Estimates for ideal, clean interfaces

cubic LaRh2(100)/cubic CaSe(100) by estimated r²SCAN+rVV10 (remark: this method failed a lab check: work of separation) -> work of separation 1.15 J/m²
monoclinic ScNbO4(110)/tetragonal PdS(101) by estimated r²SCAN+rVV10 -> work of separation 0.91 J/m²
B2 PrHg(100)/orthorhombic V2MoO8(010) by estimated r²SCAN+rVV10 (remark: this method failed a lab check: work of separation) -> work of separation 4.44 J/m²
cubic GeTe(111)/cubic CdSe(111)A by estimated r²SCAN+rVV10 -> work of separation 0.62 J/m²
hexagonal WN(10-10)/hexagonal HfB2(0001) by estimated r²SCAN+rVV10 -> work of separation 4.35 J/m²
trigonal HfSe2(0001)/rhombohedral NaRhO2(0001) by estimated r²SCAN+rVV10 -> work of separation 0.79 J/m²
face-centered cubic Rh(110)/rhombohedral RbSmO2(10-14) by estimated r²SCAN+rVV10 (remark: this method failed a lab check: work of separation) -> work of separation 1.51 J/m²
Pm-3m TbMg(100) on P21/m HfSe3(101) by estimated r²SCAN+rVV10 (remark: this method failed a lab check: work of separation) -> work of separation 3.45 J/m²
Pm-3m BaNbO3(100) on I-4 Cu2ZnGeTe4(001) by estimated r²SCAN+rVV10 (remark: this method failed a lab check: work of separation) -> work of separation 1.62 J/m²
tetragonal Ti3Ge(110)/monoclinic Ta6S(100) by estimated r²SCAN+rVV10 -> work of separation 3.88 J/m²
trigonal V6C5(0001)/tetragonal Ta3B2(110) by estimated r²SCAN+rVV10 -> work of separation 5.8 J/m²
CuAu-type NbIr(110)/monoclinic HfS3(001) by estimated r²SCAN+rVV10 (remark: this method failed a lab check: work of separation) -> work of separation 2.03 J/m²
Fd-3m YPt2(111) on Fm-3m KH(100) by estimated r²SCAN+rVV10 (remark: this method failed a lab check: work of separation) -> work of separation 1.03 J/m²
Pm-3m TiTc(111) on Fm-3m TiN(100) by estimated r²SCAN+rVV10 -> work of separation 2.98 J/m²
orthorhombic TiSi(001)/orthorhombic CuSe2(010) by estimated r²SCAN+rVV10 -> work of separation 1.87 J/m²
P6/mmm LaZn5(11-21) on R-3m LiRhO2(10-14) by estimated r²SCAN+rVV10 (remark: this method failed a lab check: work of separation) -> work of separation 2.34 J/m²
cubic LaPd3(110)/P-Ti3AlC(110) by estimated r²SCAN+rVV10 -> work of separation 4.78 J/m²
Cu3Au-type NbIr3(100)/cubic ZnSe(110) by estimated r²SCAN+rVV10 (remark: this method failed a lab check: work of separation) -> work of separation 2.22 J/m²
cubic La(111)/CuAu-type NbIr(110) by estimated r²SCAN+rVV10 -> work of separation 3.19 J/m²
AgMg(110) on TiSi(110) (FeB structure) by estimated r²SCAN+rVV10 (remark: this method has passed no lab check, and failed one on pairs that react) -> work of separation 1.86 J/m²
γ-Ni(100)/stannite-type Ag2ZnSnS4(001) by estimated r²SCAN+rVV10 (remark: this method failed a lab check: work of separation) -> work of separation 2.3 J/m²
tetragonal BAsO4(100)/tetragonal K2PtCl4(001) by estimated r²SCAN+rVV10 -> work of separation 0.27 J/m²
P63/mcm Hf5Si3(10-11) on Fm-3m Cu(100) by estimated r²SCAN+rVV10 -> work of separation 3.37 J/m²
TiSi2(111) [Fddd]/orthorhombic Hf3AlN(001) by estimated r²SCAN+rVV10 -> work of separation 2.82 J/m²